Rough figures, taken from calculations and perturbed at random

4H-SiC (P63mc), Mg on Si's site next to N on C's site by approximate DFT-HSE06 → (−/0) defect level above the top of the valence band 0.72 eV
monoclinic hafnium oxide (P2$_{1}$/c, no. 14), ($\mathrm{Y_{Hf}}$ + $\mathrm{Si_{Hf}}$) complex by approximate DFT-HSE06 → complex binding energy for $\mathrm{Si_{Hf}}$[0] + $\mathrm{Y_{Hf}}$[−] ⇌ ($\mathrm{Si_{Hf}}$-$\mathrm{Y_{Hf}}$)[−] (isolated defects minus complex) -0.08 eV
theta-alumina (C2/m, no. 12), ($\mathrm{V_{Al}}$ + $\mathrm{Hf_{Al}}$) complex by approximate DFT-HSE06 → (−/0) defect level above the top of the valence band 1.38 eV
aluminum nitride, ($\mathrm{Ca_{Al}}$ + $\mathrm{C_{N}}$) complex by approximate DFT-HSE06 → complex binding energy for $\mathrm{C_{N}}$[−] + $\mathrm{Ca_{Al}}$[−] ⇌ ($\mathrm{C_{N}}$-$\mathrm{Ca_{Al}}$)[2−] (isolated defects minus complex) -0.7 eV